ML-r²SCAN gives Fe<sub>2</sub>Co<sub>4</sub>ZnGa [P4/mmm] a formation enthalpy of -0.15 eV per atom.

ML-r²SCAN predicts that the RuSi/amorphous Al<sub>2</sub>O<sub>3</sub> interface (remark: a learned potential made the glass; this method failed a lab check) has an effective work function (EWF) of 4.31 eV.

an ML model of a dielectric-dependent hybrid with spin–orbit coupling predicts that PbTiO3/PbHfO3 on Ba0.5Ca0.5TiO3(001) (remark: this method failed a lab check) has a conduction band offset of PbHfO<sub>3</sub> with respect to PbTiO<sub>3</sub> of 0.34 eV.

ML-r²SCAN predicts that Ta8CoSi3 [P422] has a bulk modulus B of 230 GPa.

ML-r2SCAN+U gives the (10-1) facet of copper(II) pyroarsenate (Cu<sub>2</sub>As<sub>2</sub>O<sub>7</sub>) [C2/c] a valence band maximum below the vacuum level of 7.77 eV.

ML-r²SCAN gives Sr<sub>3</sub>Ti<sub>3</sub>Zn<sub>2</sub>In<sub>3</sub>Sn<sub>12</sub> [Cm] a bulk modulus B of 55 GPa.

ML-PBEsol predicts that Zr<sub>6</sub>Ag<sub>2</sub>RuAu<sub>2</sub> [Imm2] has a formation enthalpy of -0.32 eV per atom.

ML-r2SCAN+rVV10 gives YNiSb (100) deposited on SnO<sub>2</sub> (100) (remark: this method failed a lab check) a W<sub>sep</sub> of 1.92 J m⁻².

ML-r2SCAN with HSE06 band edges gives Hf5Ge3 on ZnO(0001) (remark: this method failed a lab check) an electron injection barrier of -0.78 eV.

ML-r2SCAN+rVV10 gives Sr<sub>11</sub>GaP<sub>9</sub> [Iba2] a CBM effective mass of 1.91 m_0.

ML-r2SCAN+rVV10 gives Al (111) on top of TiSi (210) (remark: this method failed a lab check) a W<sub>sep</sub> of 2.18 J m⁻².

ML-r²SCAN predicts that amorphous SiO<sub>2</sub>/HfO<sub>2</sub> with a mixed-oxide dipole layer (50% Ga, 50% Nb) (remark: a learned potential made the glass; this method failed a lab check; the HfO2 is largely crystalline) has a shift in threshold voltage of 0.001 V.

ML-r²SCAN predicts that Ba<sub>2</sub>PdZrO<sub>6</sub> [Fm-3m] (remark: without LO-TO splitting) has a highest optical phonon frequency at Γ of 758 cm-1.

ML-r²SCAN predicts that a dilute solid solution of aluminum in fcc niobium metal has a solution enthalpy referenced to the pure solute element of -0.83 eV.

ML-r²SCAN predicts that a Co<sub>4</sub>B<sub>3</sub>As(001) slab [P-1] has a r²SCAN ΔE<sub>ads</sub>(S) of -0.89 eV.

ML-r2SCAN+rVV10 predicts that CuGeAsS [P-3m1] has a bulk modulus B of 70 GPa.